Surrogate-model predictions

| formula | theory | remark | result |
|---|---|---|---|
| Pb (111) on top of monoclinic tungsten trioxide-type WO<sub>3</sub> (010) | ML-predicted r2SCAN+rVV10 | this method failed a lab check: a work of adhesion's change between two substrates | interface separation energy 0.47 J m-2 |
| Pnma ZrGe(010) on I4/mmm In(001) | ML-predicted r2SCAN+rVV10 | - | work of separation per unit area 1.69 J m-2 |
| Pnma Co2Si(101) on Fd-3m C(110) | ML-predicted r2SCAN+rVV10 | this method failed a lab check: work of separation | work of separation per unit area 4.87 J m-2 |
| cubic GaN (110) with a Nb (100) overlayer | ML-predicted r2SCAN+rVV10 | this method failed a lab check: work of separation | work of separation per unit area 2.9 J m-2 |
| Ba<sub>3</sub>As<sub>2</sub>O<sub>8</sub> (0001) with an YCo<sub>5</sub> (10-10) overlayer | ML-predicted r2SCAN+rVV10 | this method failed a lab check: work of separation | work of separation per unit area 0.96 J m-2 |
| RbAu (110) with a Bi<sub>2</sub>O<sub>2</sub>Se (103) overlayer | ML-predicted r2SCAN+rVV10 | - | work of separation per unit area 0.59 J m-2 |
| P6/mmm NbAu2(10-11) on Pm-3n Nb3Au(100) | ML-predicted r2SCAN+rVV10 | - | work of separation per unit area 3.66 J m-2 |
| InGaO<sub>3</sub> (0001) with an Al<sub>4</sub>C<sub>3</sub> (0001) overlayer | ML-predicted r2SCAN+rVV10 | - | work of separation per unit area 1.29 J m-2 |
| Pmmm KAuO2(010) on R-3m B6As(10-11) | ML-predicted r2SCAN+rVV10 | - | work of separation per unit area 0.35 J m-2 |
| I4/mcm Ta2Ni(101) on Pnnm Pd2B(010) | ML-predicted r2SCAN+rVV10 | - | work of separation per unit area 4.55 J m-2 |
| Mg (0001) on top of CrB-type VB (101) | ML-predicted r2SCAN+rVV10 | this method has passed no lab check, and failed one on pairs that react | interface separation energy 2.43 J m-2 |
| MgF<sub>2</sub> (100) with a CaNb<sub>2</sub>O<sub>6</sub> (010) overlayer | ML-predicted r2SCAN+rVV10 | - | work of separation per unit area 0.88 J m-2 |
| CsGeI<sub>3</sub> (11-20) with a cubic HfO<sub>2</sub> (110) overlayer | ML-predicted r2SCAN+rVV10 | - | work of separation per unit area 0.35 J m-2 |
| Ti (0001) on top of CrB-type NbB (010) | ML-predicted r2SCAN+rVV10 | this method has passed no lab check, and failed one on pairs that react | interface separation energy 4.64 J m-2 |
| CaTiO<sub>3</sub> (100) with a La<sub>2</sub>Hf<sub>2</sub>O<sub>7</sub> (110) overlayer | ML-predicted r2SCAN+rVV10 | - | work of separation per unit area 1.03 J m-2 |
| Ta<sub>3</sub>Al<sub>2</sub>C (110) with an YbPd (110) overlayer | ML-predicted r2SCAN+rVV10 | - | work of separation per unit area 3.04 J m-2 |
| SrIn<sub>2</sub>P<sub>2</sub> (0001) with a TiTe<sub>2</sub> (0001) overlayer | ML-predicted r2SCAN+rVV10 | this method failed a lab check: work of separation | work of separation per unit area 0.83 J m-2 |
| AlInAs<sub>2</sub> (001) [zincblende (100)] with a CdSnAs<sub>2</sub> (100) overlayer | ML-predicted r2SCAN+rVV10 | - | work of separation per unit area 0.56 J m-2 |
| Zn (0001) with a TbHg (110) overlayer | ML-predicted r2SCAN+rVV10 | - | work of separation per unit area 1.77 J m-2 |
| BaSrTi<sub>2</sub>O<sub>6</sub> (110) [perovskite (100)] with an Ir<sub>3</sub>Si<sub>4</sub> (100) overlayer | ML-predicted r2SCAN+rVV10 | this method failed a lab check: work of separation | work of separation per unit area 1.93 J m-2 |
| P4/mbm Ta3B2(111) on C2/m Y2Si2O7(010) | ML-predicted r2SCAN+rVV10 | this method failed a lab check: work of separation | work of separation per unit area 1.59 J m-2 |
| NbGe<sub>2</sub> (0001) with a Li (110) overlayer | ML-predicted r2SCAN+rVV10 | - | work of separation per unit area 1.95 J m-2 |
| TiB<sub>2</sub> (10-11) with a TmIn<sub>3</sub> (110) overlayer | ML-predicted r2SCAN+rVV10 | - | work of separation per unit area 2.31 J m-2 |
| TiGa<sub>3</sub> (001) with a Pd (111) overlayer | ML-predicted r2SCAN+rVV10 | - | work of separation per unit area 4.23 J m-2 |
| SrS<sub>2</sub> (001) with a ScAs (100) overlayer | ML-predicted r2SCAN+rVV10 | this method failed a lab check: work of separation | work of separation per unit area 0.99 J m-2 |
| cubic C (111) with a ZrNi<sub>3</sub> (0001) overlayer | ML-predicted r2SCAN+rVV10 | this method failed a lab check: work of separation | work of separation per unit area 4.99 J m-2 |
| CoGe (001) with an Ir<sub>4</sub>Si<sub>5</sub> (001) overlayer | ML-predicted r2SCAN+rVV10 | - | work of separation per unit area 3.89 J m-2 |
| Ti<sub>8</sub>C<sub>5</sub> (0001) with a CrO<sub>2</sub> (101) overlayer | ML-predicted r2SCAN+rVV10 | - | work of separation per unit area 5.35 J m-2 |
| HgCdO<sub>2</sub> (11-1) with an Au (110) overlayer | ML-predicted r2SCAN+rVV10 | this method failed a lab check: work of separation | work of separation per unit area 1.11 J m-2 |
| Sb<sub>2</sub>Te<sub>3</sub> (0001) with a Sn (100) overlayer | ML-predicted r2SCAN+rVV10 | this method failed a lab check: work of separation | work of separation per unit area 0.39 J m-2 |
| Fe (100) with a PrPt<sub>2</sub> (100) overlayer | ML-predicted r2SCAN+rVV10 | - | work of separation per unit area 3.51 J m-2 |
| RbF (100) with a PbI<sub>2</sub> (0001) overlayer | ML-predicted r2SCAN+rVV10 | - | work of separation per unit area 0.16 J m-2 |